Machine-learning estimates, not calculations

* hexagonal niobium nitride (10-10)/lead zirconate (011): surrogate r²SCAN+rVV10 (remark: this method failed a lab check: work of separation) work of interfacial separation 1.02 J/m²
* TmMg(110)/molybdenum disilicide (001): surrogate r²SCAN+rVV10 work of interfacial separation 3.45 J/m²